Surrogate-model predictions

At the ML-r2SCAN+rVV10 level, an orthorhombic NbB (010)/cubic Ni3Ge (100) junction shows a separation work of 5.31 J/m^2.
According to ML-r2SCAN+rVV10, an orthorhombic YGe (010)/tetragonal AgYTe2 (100) junction (remark: this method failed a lab check: work of separation) has a separation work of 1.04 J/m^2.
At the ML-r2SCAN+rVV10 level, a cubic LaPt2 (111)/trigonal Ta2C (01-11) junction shows a separation work of 2.98 J/m^2.
At the ML-r2SCAN+rVV10 level, P6/mmm NbAu2(11-20) on Im-3m Mo(100) shows a separation work of 4.16 J/m^2.
According to ML-r2SCAN+rVV10, an orthorhombic NaMgF3 (001)/cubic SiGe (110) junction has a separation work of 0.93 J/m^2.
According to ML-r2SCAN+rVV10, a cubic Ag2O (100)/cubic Cs2TeBr6 (100) junction has a separation work of 0.5 J/m^2.
At the ML-r2SCAN+rVV10 level, I41/amd Sn(110) on P63/mmc CaIn2P2(0001) (remark: this method failed a lab check: work of separation) shows a separation work of 1.53 J/m^2.
At the ML-r2SCAN+rVV10 level, a hexagonal Ti (10-10)/tetragonal SnO2 (110) junction (remark: this method failed a lab check: work of separation) shows a separation work of 4.93 J/m^2.